orthorhombic intermetallic BaMnPd2 (Cmce, No. 64) was studied in ML-r2SCAN, where its colour CIELAB (L*) equals 74.1.
tetragonal Sr2CaMn2Al4Ag3 (P4/mbm, No. 127) was studied in ML-r2SCAN, where its colour CIELAB (L*) equals 79.5.
Within ML-r2SCAN, tetragonal intermetallic La2Ag3Zn4Ga (P-4m2, No. 115) is found to have a colour CIELAB (L*) of 82.9.
Within ML-r2SCAN, tetragonal Ba4Ca2CuAuN2 (P4/nmm, No. 129) is found to have a colour CIELAB (L*) of 59.0.